Estimated by a model fitted to DFT

With ML-predicted r2SCAN+rVV10, we obtain for a hexagonal magnesium(0001)/orthorhombic platinum silicide (101) stack a work of separation per unit area of 2.54 J m⁻².
With ML-predicted r2SCAN+rVV10, we obtain for a cubic TmAu(110)/cubic YMg(100) stack a work of separation per unit area of 2.12 J m⁻².
With ML-predicted r2SCAN+rVV10, we obtain for a cubic zirconium dodecaboride (110)/trigonal tantalum hemicarbide (0001) stack a work of separation per unit area of 5.64 J m⁻².
With ML-predicted r2SCAN+rVV10, we obtain for a hexagonal Sc5Si3(0001)/rhombohedral yttrium iodide (0001) stack (remark: this method failed a lab check: work of separation) a work of separation per unit area of 0.84 J m⁻².
With ML-predicted r2SCAN+rVV10, we obtain for I4/mmm In(110) on P213 RhSi(100) a work of separation per unit area of 1.78 J m⁻².
With ML-predicted r2SCAN+rVV10, we obtain for P-62m Pd2Ge(10-10) on P4/mmm NbRu(111) a work of separation per unit area of 3.87 J m⁻².
Calculations on an orthorhombic hafnium pentatelluride (010)/hexagonal scandium monotelluride (10-10) stack with ML-predicted r2SCAN+rVV10 yield a work of separation per unit area of 0.5 J m⁻².
Calculations on an orthorhombic SrSn(111)/cubic rubidium auride oxide (110) stack with ML-predicted r2SCAN+rVV10 (remark: this method failed a lab check: work of separation) yield a work of separation per unit area of 0.56 J m⁻².
Calculations on a cubic ZrMo2(111)/fcc silver(111) stack with ML-predicted r2SCAN+rVV10 yield a work of separation per unit area of 3.03 J m⁻².
With ML-predicted r2SCAN+rVV10, we obtain for Pm-3m MgPd(100) on Pnnm InS(100) (remark: this method failed a lab check: work of separation) a work of separation per unit area of 1.39 J m⁻².
Calculations on a titanium disilicide (001) [Cmcm]/orthorhombic aluminum titanate (011) stack with ML-predicted r2SCAN+rVV10 (remark: this method failed a lab check: work of separation) yield a work of separation per unit area of 0.84 J m⁻².
With ML-predicted r2SCAN+rVV10, we obtain for a cubic iron(110)/rhombohedral Ba2NF(10-14) stack (remark: this method failed a lab check: work of separation) a work of separation per unit area of 0.97 J m⁻².
With ML-predicted r2SCAN+rVV10, we obtain for a hexagonal BaAg5(0001)/tetragonal RuIn3(001) stack (remark: this method failed a lab check: work of separation) a work of separation per unit area of 1.7 J m⁻².
Calculations on a hexagonal NbAu2(11-20)/cubic ytterbium(100) stack with ML-predicted r2SCAN+rVV10 yield a work of separation per unit area of 2.94 J m⁻².
Calculations on Pm-3m BaNbO3(100) on Fddd TiSi2(010) with ML-predicted r2SCAN+rVV10 yield a work of separation per unit area of 1.94 J m⁻².
With ML-predicted r2SCAN+rVV10, we obtain for Pm-3m Ti3InN(111) on Pbam Ru5Si3(010) a work of separation per unit area of 4.6 J m⁻².
With ML-predicted r2SCAN+rVV10, we obtain for a hexagonal tungsten carbide (11-20)/monoclinic Pt3Si(11-1) stack a work of separation per unit area of 4.77 J m⁻².
With ML-predicted r2SCAN+rVV10, we obtain for P63/mmc Ti(0001) on P-3m1 CaZn2As2(10-11) (remark: this method failed a lab check: work of separation) a work of separation per unit area of 2.02 J m⁻².
With ML-predicted r2SCAN+rVV10, we obtain for P63/mmc Cd(0001) on P63/mmc Na3Sb(0001) (remark: this method failed a lab check: work of separation) a work of separation per unit area of 0.55 J m⁻².
With ML-predicted r2SCAN+rVV10, we obtain for an orthorhombic ZrPtGe(101)/monoclinic bismuth vanadate (11-1) stack (remark: this method failed a lab check: work of separation) a work of separation per unit area of 1.62 J m⁻².
With ML-predicted r2SCAN+rVV10, we obtain for I4/mmm La2BiO2(101) on Pm-3m FeCo(110) a work of separation per unit area of 2.09 J m⁻².
Calculations on I41/amd Mo2N(001) on P6/mmm BaAg5(10-10) with ML-predicted r2SCAN+rVV10 yield a work of separation per unit area of 1.91 J m⁻².
With ML-predicted r2SCAN+rVV10, we obtain for a δ-Ni2Si(101)/orthorhombic ditungsten carbide (010) stack a work of separation per unit area of 4.59 J m⁻².
Calculations on an orthorhombic Fe3Al2Si4(010)/titanium dioxide (101) [I41/amd] stack with ML-predicted r2SCAN+rVV10 (remark: this method failed a lab check: work of separation) yield a work of separation per unit area of 2 J m⁻².